Zn₂Sr₃O₄F₂ in P2₁ was studied in ML-DFT (r2SCAN), where its bulk modulus equals 84 GPa.
Within ML-r2SCAN+rVV10, Hf (0001) on YAlO₃ (010) (remark: this method failed a lab check) is found to have a work of separation of 3.08 J/m².